Learned estimates of DFT results for known or invented materials (not simulated directly):

With ML-r2SCAN+rVV10, we obtain for CsOsCl<sub>6</sub> in R-3m, No. 166 a G-modulus of 8.0 GPa.
Calculations on amorphous Cu84P12Zr4 with ML-r²SCAN (remark: a learned potential made the glass) yield a formation energy relative to the pure elements of -0.04 eV/atom.
Calculations on Fe on Ga's site in InGa2Sb3 in Cc with ML-r2SCAN+rVV10 with HSE06 band edges (remark: further charges may be stable) yield an ε(0/1+) − E<sub>v</sub> of 0.01 eV.
With ML-r²SCAN, we obtain for Ca<sub>3</sub>Al<sub>6</sub>FeCu<sub>2</sub>Sn<sub>2</sub>O<sub>20</sub> in P-1, No. 2 a formation energy of -2.61 eV/atom.